{"compound": "Ho3MnO6", "space_group": "Cmc21", "method": "ML-r²SCAN+U", "remark": "without LO-TO splitting", "highest optical phonon frequency at Γ [cm⁻¹]": 661}
{"compound": "barium mercury iron fluoride BaHgFeF7", "space_group": "No. 13", "method": "ML-r²SCAN+U", "remark": "without LO-TO splitting", "highest optical phonon frequency at Γ [cm⁻¹]": 540}